# A fitted model's guesses for possibly hypothetical materials (not first-principles results)

[ML-r²SCAN+rVV10 with HSE06 band edges] TiO2(101) [I41/amd]/tetragonal BaTe3(101): valence band offset Ev(TiO2) − Ev(BaTe3) = -3.01 eV
[ML-r²SCAN+rVV10 with HSE06 band edges] P4/nmm PrSF(001) on Fm-3m GeTe(100) (remark: 4f levels left out): valence band offset Ev(PrSF) − Ev(GeTe) = -2.48 eV
[ML-r²SCAN+rVV10 with HSE06 band edges] orthorhombic Ca2Ge(011)/rhombohedral RbLaO2(10-14): valence band offset Ev(Ca2Ge) − Ev(RbLaO2) = 3.86 eV
[ML-r²SCAN+rVV10 with HSE06 band edges] Amm2 BaTiO3(100) on Fm-3m SrSe(100): valence band offset Ev(BaTiO3) − Ev(SrSe) = -2.33 eV
[ML-r²SCAN+rVV10 with HSE06 band edges] cubic K2O(110)/spinel MgSc2S4(110), coincidence cell 2: valence band offset Ev(K2O) − Ev(MgSc2S4) = 1.34 eV
[ML-r²SCAN+rVV10 with HSE06 band edges] P4/nmm PrOCl(001) on R-3m CaCN2(01-12) (remark: 4f levels left out): valence band offset Ev(PrOCl) − Ev(CaCN2) = -2.06 eV
[ML-r²SCAN+rVV10 with HSE06 band edges] F-43m ZnTe(110) on R-3c Ga2O3(01-12): valence band offset Ev(ZnTe) − Ev(Ga2O3) = 3.12 eV
[ML-r²SCAN+rVV10 with HSE06 band edges] cubic BaTe(100)/trigonal AgScSe2(10-12), coincidence cell 4: valence band offset Ev(BaTe) − Ev(AgScSe2) = -0.32 eV
[ML-r²SCAN+rVV10 with HSE06 band edges] rock-salt MgO(100)/monoclinic Ba2ZnO3(010), coincidence cell 2: valence band offset Ev(MgO) − Ev(Ba2ZnO3) = -1.39 eV
[ML-r²SCAN+rVV10 with HSE06 band edges] tetragonal SmSF(001)/orthorhombic Sr3Sn2O7(100) (remark: 4f levels left out): valence band offset Ev(SmSF) − Ev(Sr3Sn2O7) = 0.21 eV
[ML-r²SCAN+rVV10 with HSE06 band edges] orthorhombic LaCrO3(100)/cubic Si(110): valence band offset Ev(LaCrO3) − Ev(Si) = -2.53 eV
[ML-r²SCAN+rVV10 with HSE06 band edges] ferroelectric orthorhombic HfO2(110)/trigonal CaSb2O6(10-12): valence band offset Ev(HfO2) − Ev(CaSb2O6) = 0.71 eV
[ML-r²SCAN+rVV10 with HSE06 band edges] orthorhombic SiS2(010)/monoclinic ScNbO4(110): valence band offset Ev(SiS2) − Ev(ScNbO4) = 0.95 eV
[ML-r²SCAN+rVV10 with HSE06 band edges] rhombohedral Al2O3(0001)/Rh4CO4(110) [Cmc21]: valence band offset Ev(Al2O3) − Ev(Rh4CO4) = -1.70 eV
[ML-r²SCAN+rVV10 with HSE06 band edges] rhombohedral CdCN2(11-20)/tetragonal Bi2O2Te(112): valence band offset Ev(CdCN2) − Ev(Bi2O2Te) = -0.94 eV
[ML-r²SCAN+rVV10 with HSE06 band edges] trigonal MgCl2(0001)/tetragonal Bi2O2Te(101): valence band offset Ev(MgCl2) − Ev(Bi2O2Te) = -4.98 eV
[ML-r²SCAN+rVV10 with HSE06 band edges] orthorhombic PbZrO3(011)/orthorhombic Sc2Se3(001): valence band offset Ev(PbZrO3) − Ev(Sc2Se3) = -1.60 eV
[ML-r²SCAN+rVV10 with HSE06 band edges] orthorhombic GeSe(100)/trigonal Tm2O2S(0001) (remark: 4f levels left out): valence band offset Ev(GeSe) − Ev(Tm2O2S) = 1.53 eV
[ML-r²SCAN+rVV10 with HSE06 band edges] hexagonal perovskite Ba5Ta4O15(0001)/TiO2(110) [P42/mnm]: valence band offset Ev(Ba5Ta4O15) − Ev(TiO2) = 1.56 eV
[ML-r²SCAN+rVV10 with HSE06 band edges] trigonal SnSe2(0001)/orthorhombic Sr2Si(001): valence band offset Ev(SnSe2) − Ev(Sr2Si) = -0.88 eV
[ML-r²SCAN+rVV10 with HSE06 band edges] Pnnm FeSe2(001) on I-42d CuAlTe2(110): valence band offset Ev(FeSe2) − Ev(CuAlTe2) = -0.09 eV
[ML-r²SCAN+rVV10 with HSE06 band edges] cubic BaF2(111)/Ruddlesden-Popper Ca3Ti2O7(100), coincidence cell 2: valence band offset Ev(BaF2) − Ev(Ca3Ti2O7) = -3.43 eV
[ML-r²SCAN+rVV10 with HSE06 band edges] tetragonal InGaSb2(112) [zincblende (110)]/tetragonal Ba2HfS4(001): valence band offset Ev(InGaSb2) − Ev(Ba2HfS4) = 1.69 eV
[ML-r²SCAN+rVV10 with HSE06 band edges] hexagonal AlN(11-20)/cubic OsSi(110): valence band offset Ev(AlN) − Ev(OsSi) = -2.92 eV